CuInN₂Ni₆ (001) in Fmmm | ML-BEEF-vdW, on RPBE's structures | BEEF-vdW-computed energy of adsorption for CH₃ 0.71 eV
Y5Cu4Ga in P4/mmm, (102) surface | ML-RPBE | RPBE adsorption energy of H -0.68 eV
Nb₃O₆V (11-1) in C2/m | ML-r2SCAN | r2SCAN-calculated adsorption energy E_ads for OH -1.57 eV
GeNiSr (001) in Pnma | ML-RPBE | RPBE adsorption energy of O -0.87 eV
As₃Cr₂ScZr (11-20) in P31m | ML-r2SCAN | E_ads(Cl) from r2SCAN -2.49 eV
P₂PoZr₂ (0001) in P6₃/mmc | an ML model of the study of adsorption in HSE06+D4 (starting from r²SCAN's structures) | E_ads(H) from HSE06+D4 -0.15 eV
N₃U₂ (110) in Ia-3 | ML-r2SCAN | E_ads(N) from r2SCAN -0.67 eV
CV₂ (100) in Fd-3m | ML-RPBE | RPBE adsorption energy of H -0.94 eV
Ca2Pd3Al in R-3m, (01-15) surface | ML-RPBE | RPBE adsorption energy of H -0.42 eV
CrP (101) in Pnma | ML-RPBE | RPBE-calculated adsorption energy E_ads for OH -0.44 eV
AsSn (110) in I4mm | ML-RPBE | RPBE adsorption energy of C 4.08 eV
Al₂MgRh₂ (01-11) in P-3m1 | ML-RPBE | RPBE-calculated adsorption energy E_ads for CH₃ 0.78 eV
MnMo₂ (311) in Fd-3m | ML-RPBE | RPBE adsorption energy of C 0.93 eV
AsLaRu₂Sb (100) in P4/nmm | ML-RPBE | RPBE adsorption energy of N -0.38 eV
ordered Ga₀.₅In₁.₅Pd₃ (11-4) in P2₁/m | ML-RPBE | RPBE-calculated adsorption energy E_ads for CO -0.93 eV
AsGa₄P₂Sb (010) in C2/m | ML-RPBE | RPBE adsorption energy of H 0.29 eV
C₃Hf₄NTi₁₆ (011) in Pma2 | ML-RPBE | RPBE adsorption energy of H -1.08 eV
Sr7Sb3N2 in I4/mmm, (110) surface | ML-r2SCAN | E_ads(H) from r2SCAN -0.99 eV
Au₄Mg₅Rh (112) in P4/mmm | ML-r2SCAN | E_ads(F) from r2SCAN -1.90 eV
ordered MnTe₀.₈S₀.₂ (010) in Imm2 | an ML model of the study of adsorption in HSE06 (starting from r²SCAN's structures) | OH adsorption energy (HSE06) 0.55 eV
Ge₂Mn₃ (0001) in R-3m | ML-RPBE | RPBE adsorption energy of N -0.69 eV
WC-type CTc (0001) | an ML model of the study of adsorption in HSE06+D4 (starting from r²SCAN's structures) | E_ads(N) from HSE06+D4 -1.63 eV
ordered Zn₀.₅Mg₀.₅O (110) in Pna2₁ | an ML model of the study of adsorption in HSE06 (starting from r²SCAN's structures) | DFT-HSE06 adsorption energy of atomic hydrogen 0.49 eV
CaInPd₂ (110) in Fm-3m | ML-RPBE | RPBE-calculated adsorption energy E_ads for CH₃ 1.04 eV
Np₈Sb₅Sn₃Te₂₄ (010) in Cm | ML-RPBE | RPBE-calculated adsorption energy E_ads for COOH -0.43 eV
AlAu₂Bi (10-17) in R-3m | an ML model of the study of adsorption in HSE06 (starting from r²SCAN's structures) | DFT-HSE06 adsorption energy of atomic hydrogen 0.04 eV
Mg₆O₈Si (100) in Fm-3m | ML-RPBE | RPBE adsorption energy of H 0.84 eV
O₁₀TaV₃ (113) in P-4m2 | ML-RPBE | RPBE adsorption energy of O 2.86 eV
AgBi₂Se₄ (121) in P4/m | ML-RPBE | RPBE-calculated adsorption energy E_ads for CO -0.13 eV
AsSb₂Sr₃ (10-10) in P-62m | ML-RPBE | RPBE-calculated adsorption energy E_ads for H₂O -0.67 eV
BiCuP₂S₆ (0001) in R-3 | an ML model of the study of adsorption in HSE06+D4 (starting from r²SCAN's structures) | E_ads(H) from HSE06+D4 1.29 eV
Cs2LiPaSe4 in P2/m, (111) surface | an ML model of the study of adsorption in HSE06 (starting from r²SCAN+rVV10's structures) | DFT-HSE06 adsorption energy of atomic sulfur -0.02 eV